Estimates, from a fitted model

# ML-estimated Debye temperature θ_D [K]; ML-estimated Young's modulus E [GPa]; ML-estimated formation enthalpy [eV per atom]; ML-estimated shear modulus [gigapascals]
As2BaV2 = 290, 103, -0.79, 42.3
Fe2S2Tl = 206, 53, -0.45, 20.5
Bi3Re7 = 205, 149, 0.29, 57
EuGa3Rh = 235, 103, -0.72, 40.1
Mg2S3Se2Sr3 = 316, 84, -2.10, 33.7
Ru0.5Ir0.5 = 454, 494, -0.04, 202
CaEr3 = 161, 40.3, -0.01, 16.6
LaNiTl = 190, 68, -0.42, 24.7